# Approximate values from a learned model

Q: What does ML-r2SCAN+rVV10 give for RbHgF3 (100) covered by TmTl (100) (remark: this method failed a lab check)?
A: The work of separation W_sep is 5.72 J/m².

Task: estimate the ML-r2SCAN+rVV10 result for YN (100) covered by HfS2 (0001) (remark: this method failed a lab check).
Answer: work of separation W_sep 0.64 J/m²

Task: estimate the ML-r2SCAN+rVV10 result for Fm-3m LaS(100) on P21/m MoTe2(001) (remark: this method failed a lab check).
Answer: work of separation W_sep 1.08 J/m²

Q: What does ML-r2SCAN+rVV10 give for Fe2O3 (0001) covered by Ta3B2 (100) (remark: this method failed a lab check)?
A: The work of separation W_sep is 4.16 J/m².

Q: What does ML-r2SCAN+rVV10 give for P42/mnm RuO2(110) on P213 FeSi(100) (remark: this method failed a lab check)?
A: The work of separation W_sep is 2.73 J/m².

Task: estimate the ML-r2SCAN+rVV10 result for LaS (100) covered by TiAlN2 (001) [rock salt (100)] (remark: this method failed a lab check).
Answer: work of separation W_sep 1.12 J/m²

Q: What does ML-r2SCAN+rVV10 give for FeCo (110) covered by Sn (101) (remark: this method failed a lab check)?
A: The work of separation W_sep is 2.52 J/m².

Task: estimate the ML-r2SCAN+rVV10 result for P63/mmc VP(10-10) on P42/n Ag4SiO4(110) (remark: this method failed a lab check).
Answer: work of separation W_sep 1.61 J/m²

Q: What does ML-r2SCAN+rVV10 give for MgAg (110) covered by Co2MnSi (111), coincidence cell 2 (remark: this method failed a lab check)?
A: The work of separation W_sep is 2.77 J/m².

Task: estimate the ML-r2SCAN+rVV10 result for SnO2 (101) covered by NaInS2 (10-11), coincidence cell 3 (remark: this method failed a lab check).
Answer: work of separation W_sep 0.77 J/m²

Task: estimate the ML-r2SCAN+rVV10 result for Na3P (0001) covered by Bi2O2Te (103), coincidence cell 3 (remark: this method failed a lab check).
Answer: work of separation W_sep 0.84 J/m²

Task: estimate the ML-r2SCAN+rVV10 result for P6/mmm YGa2(10-11) on I4/mmm TiGa3(101) (remark: this method failed a lab check).
Answer: work of separation W_sep 2.48 J/m²

Task: estimate the ML-r2SCAN+rVV10 result for Li2PdO2 (001) covered by CaI2 (0001), coincidence cell 2 (remark: this method failed a lab check).
Answer: work of separation W_sep 0.24 J/m²

Task: estimate the ML-r2SCAN+rVV10 result for MgGeP2 (110) covered by LaMg (100) (remark: this method failed a lab check).
Answer: work of separation W_sep 2.58 J/m²

Q: What does ML-r2SCAN+rVV10 give for TaTe4 (100) covered by Au (111) (remark: this method failed a lab check)?
A: The work of separation W_sep is 0.81 J/m².

Q: What does ML-r2SCAN+rVV10 give for ZrC (100) covered by BaZrO3 (110) (remark: this method failed a lab check)?
A: The work of separation W_sep is 1.29 J/m².